Estimated by a model fitted to DFT

crystal & theory & remark & work of interfacial separation [J m⁻²] \\
\hline
cubic AlAs (111)B/tetragonal BaTiO$_3$ (100) & surrogate r2SCAN+rVV10 & - & 1.87 \\
cubic Nb$_3$Te (110)/trigonal MgI$_2$ (01$\bar{1}$1) & surrogate r2SCAN+rVV10 & this method failed a lab check: work of separation & 1.33 \\
cubic TiRu (110)/cubic Ag (110) & surrogate r2SCAN+rVV10 & - & 2.67 \\
hexagonal Zr (10$\bar{1}$0)/cubic Mo$_3$Ge (100) & surrogate r2SCAN+rVV10 & - & 4.83 \\